Estimated by a model fitted to DFT

Task: estimate the ML-estimated r2SCAN+rVV10 result for Nb2C (100) [Pnma] on a SrSn (001) [Cmcm] substrate.
Answer: work of separation 2.03 J/m^2

Task: estimate the ML-estimated r2SCAN+rVV10 result for Tc (0001) [P63/mmc] on an YOF (0001) [R-3m] substrate (remark: this method failed a lab check: work of separation).
Answer: work of separation 0.71 J/m^2

Q: What does ML-estimated r2SCAN+rVV10 give for Sn (100) [I41/amd] on a Mo2N (101) [I41/amd] substrate?
A: The work of separation is 3.24 J/m^2.

Q: What does ML-estimated r2SCAN+rVV10 give for LiPb (10-11) [R-3m] on an Y2GeO5 (20-1) [C2/c] substrate (remark: this method failed a lab check: work of separation)?
A: The work of separation is 0.99 J/m^2.

Task: estimate the ML-estimated r2SCAN+rVV10 result for R32 Ni3Se2(10-11) on Fm-3m TiN(100).
Answer: work of separation 1.35 J/m^2

Task: estimate the ML-estimated r2SCAN+rVV10 result for Pm-3n Nb3Sn(110) on Cc Cu2SiS3(010) (remark: this method failed a lab check: work of separation).
Answer: work of separation 3.5 J/m^2

Task: estimate the ML-estimated r2SCAN+rVV10 result for Cmcm BaPd(010) on P4mm PbTiO3(100) (remark: this method failed a lab check: work of separation).
Answer: work of separation 1.05 J/m^2

Task: estimate the ML-estimated r2SCAN+rVV10 result for the Sc (0001)/Ti-terminated Ti3AlC2 (0001) interface (remark: this method has passed no lab check, and failed one on pairs that react).
Answer: work of separation 3.11 J/m^2

Task: estimate the ML-estimated r2SCAN+rVV10 result for NbTe2 (20-1) [C2/m] on an AlGaN2 (100) [Pmc21] [wurtzite (11-20)] substrate (remark: this method failed a lab check: work of separation).
Answer: work of separation 0.39 J/m^2

Q: What does ML-estimated r2SCAN+rVV10 give for AlB2 (10-12) [P6/mmm] on a CaS (100) [Fm-3m] substrate (remark: this method failed a lab check: work of separation)?
A: The work of separation is 0.76 J/m^2.

Task: estimate the ML-estimated r2SCAN+rVV10 result for Os (10-11) [P63/mmc] on a Rh2P (100) [Fm-3m] substrate.
Answer: work of separation 5.62 J/m^2

Q: What does ML-estimated r2SCAN+rVV10 give for the La (001)/CaO (001) interface (remark: this method failed a lab check: a work of adhesion's change between two substrates)?
A: The work of separation is 0.7 J/m^2.

Task: estimate the ML-estimated r2SCAN+rVV10 result for the Pt (111)/SrMoO3 (110) interface (remark: this method has passed no lab check, and failed one on pairs that react).
Answer: work of separation 2 J/m^2

Task: estimate the ML-estimated r2SCAN+rVV10 result for NbIr3 (100) [Pm-3m] on an YSi2 (101) [I41/amd] substrate.
Answer: work of separation 5.04 J/m^2

Q: What does ML-estimated r2SCAN+rVV10 give for Ti3AlC2 (0001) [P63/mmc] on a W2C (010) [Pbcn] substrate?
A: The work of separation is 4.97 J/m^2.

Q: What does ML-estimated r2SCAN+rVV10 give for ScAl3 (111) [Pm-3m] on an InVO4 (010) [Cmcm] substrate (remark: this method failed a lab check: work of separation)?
A: The work of separation is 2.11 J/m^2.